Learned estimates of DFT results.

When TlMn$_{2}$InO$_{2}$(OH)$_{4}$F$_{2}$ (space group P1) is calculated with ML-HSE06+D3, the density is 5.2 g/cm³.

We ran ML-r2SCAN on FeIr$_{5}$ (space group Pca2$_{1}$) and found that its unscreened plasma energy of free electrons is 4.3 eV.